# Surrogate-model predictions for possibly hypothetical materials (not simulated directly)

ML-r2SCAN+rVV10 run on amorphous Ca33.3Nb7.5Pb3.5O55.7 (remark: a learned potential made the glass) finished: dens. = 4.01 g/cm3